Source of all values: a machine-learned model estimating the named method's output, not calculations or measurements. Some random noise has been added.

In the case of the W-on-Si substitution paired with the Ga-on-Ge substitution at nearest-neighbour distance in SiGe, the neutral binding energy (referenced to the two isolated neutral defects, positive if pairing is favoured) from ML-predicted HSE06 is -0.2 eV.
ML-predicted HSE06 neutral binding energy (referenced to the two isolated neutral defects, positive if pairing is favoured) for a defect pair in SiGe, ordered as zinc blende (the real alloy is random) with the Sc-on-Si substitution next to interstitial Ni: 1.09 eV.
Turning to C occupying one Ge site next to Ag occupying one Ge site in SiGe, ordered as zinc blende (the real alloy is random) (remark: all defects neutral), the ML-predicted HSE06 pair binding energy amounts to 0.25 eV.
Question: For the AlP2V complex in silicon (remark: all defects neutral), what is the total binding energy in ML-predicted HSE06? Answer: about 4.6 eV.
We report the ML-predicted HSE06 total binding energy (energy released on assembling the neutral cluster from isolated neutral defects) for the vacancy-dopant cluster As3BV in germanium as 5.0 eV.
